| formula | space group | functional | result |
|---|---|---|---|
| Cs2K7Na7Pb4O14 | P-1 | ML-r2SCAN meta-GGA | electron effective mass along the c axis 1.23 m_e |
| rhombohedral TiIn2CoO6 | No. 146 | ML-r2SCAN+U shifted to the HSE06 gap | c-axis refractive index at 589 nm 2.13 |
| ErMo4Ga2 | P42/mnm | ML-r2SCAN meta-GGA | S-wave velocity VS 2.71 km/s |
| monoclinic La4AsTe2Se | No. 10 | ML-r2SCAN+rVV10 | elastic stiffness constant C11 112 GPa |
| orthorhombic Pa3XeBr12F6 | No. 26 | ML-r2SCAN+rVV10 shifted to the HSE06 gap | RI at 589 nm 2.01 |
| triclinic Sn2Cu3Li5O10 | No. 1 | ML-HSE06 hybrid DFT | maximum local moment m_max 0.73 μB |
| Ta2Tl3V6B3Ir4 | I-4m2 | ML-r2SCAN meta-GGA | elastic stiffness constant C44 60.7 GPa |
| Cs2NbSeCl5 | I4mm | ML-r2SCAN+rVV10 | predicted min. direct gap 1.83 eV |